# Surrogate-model predictions for possibly hypothetical materials (not simulated directly)

Within ML-r2SCAN+rVV10, Ta2S (2L) (remark: this method failed a lab check) is found to have an energy per unit area required to separate the layers of 0.622 J/m².

Si–Sb–Te glass (8 at.% Si, 12 at.% Sb and 80 at.% Te) was studied in ML-r2SCAN+rVV10 (remark: a learned potential made the glass), where its modulus of elasticity in tension equals 18.9 GPa.

Within ML-HSE06, Br vacancy in NbSe2Br2 [P-1] (remark: further charges may be stable) is found to have an acceptor level (0/−1) above E_v of 1.09 eV.

A neutral In vacancy in InMo3N5 [Cmcm] (In-rich) was studied in ML-r2SCAN, where its formation enthalpy equals 0.25 eV.

The (001) surface of CuSe2I [P21/c] was studied in an ML model of the study of adsorption in HSE06 (starting from r2SCAN+rVV10's structures), where its HSE06 adsorption energy of CO equals -0.09 eV.

Within ML-r2SCAN+rVV10, C and H on each other's sites in C18H6S3 [P21] (charge: 0) is found to have an energy required to interchange two atoms on nearby lattice sites of 0.60 eV.

Within ML-r2SCAN and HSE06, Ca4 Li2 Si1 Te3 [Pmmn] is found to have a low-frequency dielectric constant of 14.9.

The (10-3) surface of Al1 N6 Ta3 [P21/m] was studied in ML-r2SCAN, where its ionisation energy equals 5.78 eV.

Within ML-r2SCAN, Ge1 Rh1 Zr2 [P21/m] is found to have a plasma frequency ω_p of 3.40 eV.

N_i in N3 Na1 Si2 [Cmc21] was studied in ML-r2SCAN with HSE06 band edges (remark: further charges may be stable), where its acceptor level (0/−1) above E_v equals 2.75 eV.

Fm-3m Li3Sb(110) on P21/c As2Se3(010) was studied in ML-r2SCAN+rVV10 with HSE06 band edges, where its valence band offset of Li3Sb with respect to As2Se3 equals 1.29 eV.

amorphous Sb60La40 oxynitride with 17% N was studied in ML-r2SCAN (remark: a learned potential made the glass), where its predicted E_gap (incl. tail states) equals 2.54 eV.